# Predictions of a model fitted to DFT for known or invented materials

ML-r²SCAN+U run on tetragonal Cu4W3SO16 [#82] finished: hole eff. mass (ab plane) = 7.3 m_e
ML-DFT-r2SCAN run on trigonal NaCuCdO2 [#156] finished: hole eff. mass (ab plane) = 2.15 m_e